Estimates for ideal, clean interfaces

We ran ML-r²SCAN+rVV10 on a Sn (100) (I4₁/amd)/CuAlSe₂ (101) (I-42d) stack (remark: this method failed a lab check: work of separation) and found that its work of separation is 0.6 J/m².
We ran ML-r²SCAN+rVV10 on Pm-3m HoTl(110) on I41/amd TiO2(112) (remark: this method failed a lab check: work of separation) and found that its work of separation is 1.85 J/m².
We ran ML-r²SCAN+rVV10 on P63/mmc Hf3Al3C5(0001) on Fddd TiSi2(010) and found that its work of separation is 2.54 J/m².
When a LiC (112) (Immm)/NdSe₂ (100) (P2₁/c) stack is calculated with ML-r²SCAN+rVV10, the work of separation is 0.63 J/m².
We ran ML-r²SCAN+rVV10 on I41/amd CaCrO4(110) on R-3m MgCN2(01-12) and found that its work of separation is 0.67 J/m².
We ran ML-r²SCAN+rVV10 on P63/mmc Tl(10-10) on Ibam Ti6Ge5(110) and found that its work of separation is 1.48 J/m².
When a Ti₅Si₃ (10-10) (P6₃/mcm)/HfO₂ (010) (Pbca) stack is calculated with ML-r²SCAN+rVV10 (remark: this method failed a lab check: work of separation), the work of separation is 2.69 J/m².
We ran ML-r²SCAN+rVV10 on I4/mmm ZrH2(112) on Pm-3m Ti3AlN(100) and found that its work of separation is 2.28 J/m².
We ran ML-r²SCAN+rVV10 on a ZrGe (001) (Pnma)/Hf₂Si (101) (I4/mcm) stack and found that its work of separation is 2.91 J/m².
We ran ML-r²SCAN+rVV10 on a W (100) (Im-3m)/MgPd (111) (Pm-3m) stack and found that its work of separation is 4.04 J/m².
When a Co (110) (Fm-3m)/ZnAl₂S₄ (110) (Fd-3m) stack is calculated with ML-r²SCAN+rVV10 (remark: this method failed a lab check: work of separation), the work of separation is 1.87 J/m².
When a LuS (100) (Fm-3m)/Ta₄AlC₃ (0001) (P6₃/mmc) stack is calculated with ML-r²SCAN+rVV10, the work of separation is 2.31 J/m².
We ran ML-r²SCAN+rVV10 on a HfN (100) (Fm-3m)/AlAs (100) (F-43m) stack (remark: this method failed a lab check: work of separation) and found that its work of separation is 1.72 J/m².
When La (111) deposited on Sr-terminated SrMoO₃ (001) is calculated with ML-r²SCAN+rVV10 (remark: this method has passed no lab check, and failed one on pairs that react), the work of separation is 1.46 J/m².
We ran ML-r²SCAN+rVV10 on Im-3m W(110) on Cmcm NbB(001) and found that its work of separation is 5.25 J/m².
We ran ML-r²SCAN+rVV10 on a PdAs₂ (110) (Pa-3)/TiPtGe (100) (F-43m) stack (remark: this method failed a lab check: work of separation) and found that its work of separation is 2.16 J/m².